Among its properties, Hg₀.₅Cd₀.₅Te has an ML-estimated C12 of 35.9 GPa.
Among its properties, K3Li(MoO4)2 has an ML-estimated ΔH_f of -2.21 eV/at..
Among its properties, ZnTm₂Se₄ has an ML-estimated thermal conductivity k of 2.05 W m⁻¹ K⁻¹.
Among its properties, Ca₂Hf₂Ga₃N₇ has an ML-estimated electron affinity E_A of 1.29 electron volts.
Among its properties, SrAg₃Al₃SO₁₀ has an ML-estimated ΔH_f of -2.18 eV/at..
Among its properties, P4/mmm YAg₀.₁Ga₄.₉Co has an ML-estimated c-axis length of 7.70 Å.
Among its properties, HgSn (P4/mmm) has an ML-estimated atomic volume of 26.1 Å³/atom.
Among its properties, Ca₂TiGeS₆ [Fm3̄m] has an ML-estimated bulk modulus of 60 gigapascals.
Among its properties, Al₀.₈B₀.₂N has an ML-estimated thermal conductivity k of 18.1 W m⁻¹ K⁻¹.
Among its properties, EuRh₂C₂ has an ML-estimated atomic volume of 14.77 Å³/atom.
Among its properties, Zn(AgO)₂ has an ML-estimated ΔH_f of -0.73 eV/at..
Among its properties, Fe(SbTe₂)₂ has an ML-estimated ΔH_f of -0.16 eV/at..